# ML estimates (not simulated directly)

We ran ML-DFT-r2SCAN on tetragonal MnNbZn₁₂Fe₅Ni₅ (P4̄m2) and found that its formation enthalpy is -0.08 eV/atom.

When orthorhombic RbLuCdS₃ (Cmcm) is calculated with ML-r2SCAN+rVV10, the formation enthalpy is -1.65 eV/atom.

When triclinic C₁₂H₇BrN₂O₂S (P1̄) is calculated with ML-r2SCAN+rVV10, the formation enthalpy is -0.03 eV/atom.

We ran ML-DFT-r2SCAN on orthorhombic PrAsTe (Pnma) and found that its formation enthalpy is -1.45 eV/atom.